A fitted model's guesses (not first-principles results):

ML-DFT-HSE06 run on K2SO4 (Fddd), (111) surface, from the bulk band edges finished: valence band maximum below the vacuum level = 5.94 eV